# Learned estimates of DFT results for real and hypothetical materials (not simulated directly)

We ran ML-r²SCAN on BaCaY4O8 (space group Pmc21) and found that its elastic modulus c66 is 63 GPa.

When In₄PtCo (space group Cm) is calculated with ML-r²SCAN, the elastic modulus c66 is 34 GPa.

When Sm3Au4Ge4 (space group Immm) is calculated with ML-r²SCAN, the elastic modulus c66 is 61 GPa.

When Rb₂O (space group Pnma) is calculated with ML-r2SCAN+rVV10, the elastic modulus c66 is 7 GPa.

When NH₄ScF₄ (space group Pnma) is calculated with ML-r²SCAN, the elastic modulus c66 is 21 GPa.

When NiGa2Zn (space group P4/mmm) is calculated with ML-r²SCAN, the elastic modulus c66 is 44 GPa.

We ran ML-r²SCAN on Pd₃Cu₂Sc₂Ca (space group Imma) and found that its elastic modulus c66 is 40 GPa.

When SbAu₂Zn₄ (space group Cmmm) is calculated with ML-r²SCAN, the elastic modulus c66 is 23 GPa.

We ran ML-r2SCAN+U on NiCr₂Sn₃P₆O₂₄ (space group P1) and found that its elastic modulus c66 is 49 GPa.

When HfTiSiSn (space group Cmcm) is calculated with ML-r²SCAN, the elastic modulus c66 is 64 GPa.

We ran ML-r²SCAN on CuZn₇Ca₂ (space group P4̄m2) and found that its elastic modulus c66 is 24 GPa.

When Rh₃NiCa₂Ge₄ (space group P4̄m2) is calculated with ML-r²SCAN, the elastic modulus c66 is 21 GPa.

When Zn₁₃Au₃ (space group P4/mmm) is calculated with ML-r²SCAN, the elastic modulus c66 is 33 GPa.

We ran ML-r²SCAN on Rh₆Ru₅Ge (space group Immm) and found that its elastic modulus c66 is 174 GPa.

We ran ML-r²SCAN on AgHoNd (space group P4/mmm) and found that its elastic modulus c66 is 28 GPa.

When Bi₄Sn₃Ba₃ (space group P2/m) is calculated with ML-r²SCAN, the elastic modulus c66 is 16 GPa.

We ran ML-r²SCAN on SrBaSi₄ (space group Imm2) and found that its elastic modulus c66 is 35 GPa.

When Mg3Rh4Be (space group P4/mmm) is calculated with ML-r²SCAN, the elastic modulus c66 is 76 GPa.

When SnGa₃Sc₄ (space group Pmm2) is calculated with ML-r²SCAN, the elastic modulus c66 is 84 GPa.

We ran ML-r²SCAN on ZnBa₆N₂ (space group C2/m) and found that its elastic modulus c66 is 4 GPa.

When Nb₄Si₃ (space group Cmcm) is calculated with ML-r²SCAN, the elastic modulus c66 is 127 GPa.

We ran ML-r²SCAN on Ta7Ga3 (space group C2/m) and found that its elastic modulus c66 is 97 GPa.

We ran ML-r²SCAN on Y₂AgSi (space group P4/mmm) and found that its elastic modulus c66 is 41 GPa.

We ran ML-r²SCAN on MgNa₂Cl₄ (space group Cmmm) and found that its elastic modulus c66 is 15 GPa.